Formula	Space group	System	Theory	Result
HgRa2F6	I-42m	temperature: 300 K	ML-DFT-r2SCAN	thermal diffusivity α (lattice only) 0.8 mm²/s
MgZrSe3	P21/m	-	ML-r2SCAN+rVV10 shifted to the HSE06 gap	double refraction at long wavelengths 0.3
MoHf2P4	Immm	-	ML-DFT-r2SCAN	interband ε_2 at 1.25 eV 21
Sb2AgVSe4	C2/c	-	ML-r2SCAN+rVV10	electron spin polarisation at ε_F 70 %
FeGaB	C2/m	-	ML-DFT-r2SCAN	reflectance at a wavelength of 650 nm 49 %
Y2Re3Si5	P4/mnc	-	ML-DFT-r2SCAN	interband ε_2 at 2 eV 16
Co2Si3	P-3m1	-	ML-DFT-r2SCAN	plasma frequency along the direction where it is lowest 3.3 eV
Hf3TiAl3	Cm	-	ML-DFT-r2SCAN	σ_abs/V for a small spherical nanoparticle in water at λ = 400–700 nm 15 μm²/μm³